Estimated by a model fitted to DFT

Compound & Functional & Remark & Work of separation W_sep [J/m2] \\
\hline
thorium disulfide (100) [Pnma] on silicon carbide (100) [F-43m] & ML-r2SCAN+rVV10 & - & 3.18 \\
aluminum(111) [Fm-3m] on silicon(110) [Fd-3m] & ML-r2SCAN+rVV10 & this method failed a lab check: work of separation & 1.85 \\
P-42m AgIn5Se8(001) on Pbca PdSe2(001) & ML-r2SCAN+rVV10 & - & 0.39 \\
niobium ditelluride (20-1) [C2/m] on palladium(110) [Fm-3m] & ML-r2SCAN+rVV10 & - & 1.86 \\
LaPb3(100) [Pm-3m] on aluminum diboride (10-12) [P6/mmm] & ML-r2SCAN+rVV10 & - & 1.95 \\
pentamolybdenum trisilicide (110) [I4/mcm] on potassium iodide (100) [Fm-3m] & ML-r2SCAN+rVV10 & this method failed a lab check: work of separation & 0.51 \\
iron(110) [Im-3m] on Sr2SnS4(100) [Ama2] & ML-r2SCAN+rVV10 & this method failed a lab check: work of separation & 1.45 \\
beryllium(10-11) [P63/mmc] on copper indium sulfide (110) [I-42d] & ML-r2SCAN+rVV10 & this method failed a lab check: work of separation & 1.28 \\
P63/mmc Ti3SiC2(10-12) on P4/mmm TiAlN2(001) [rock salt (100)] & ML-r2SCAN+rVV10 & - & 2.55 \\
molybdenum disilicide (101) [I4/mmm] on titanium silicon carbide (0001) [P63/mmc] & ML-r2SCAN+rVV10 & - & 4.28 \\
Fm-3m Pt(111) on Fddd TiGe2(001) & ML-r2SCAN+rVV10 & - & 4.71 \\
titanium monoxide (20-1) [C2/m] on Sc3InN(100) [Pm-3m] & ML-r2SCAN+rVV10 & - & 1.82 \\